# Output of a DFT surrogate for possibly hypothetical materials (not calculations)

According to ML-r²SCAN+rVV10, amorphous magnesium-hafnium-boron-hydrogen (40 at.% Mg, 8 at.% Hf, 37 at.% B and 15 at.% H, mass density 2.510 g cm⁻³) (remark: a learned potential made the glass) has an elastic modulus (E) of 134 GPa. At the ML-r²SCAN+rVV10 level, a-Hf29.8Mg5.3O64.9 (remark: a learned potential made the glass) shows an elastic modulus (E) of 150 GPa.